# Surrogate-model predictions for possibly hypothetical materials

| formula | symmetry | method | direction-averaged linear expansion coefficient αL(300 K) computed with the r2SCAN functional [10⁻⁶/K] |
|---|---|---|---|
| Rb₂Hf₂O₅ | C2/m | ML-r2SCAN, quasi-harmonic to first order | 10.7 |